Learned estimates of DFT results (not calculations)

## hexagonal BaPd6Si4 (P-6m2)
ML-r²SCAN results
mean imaginary dielectric constant ε₂ due to interband transitions at wavelengths of 800 to 2500 nm: 40.0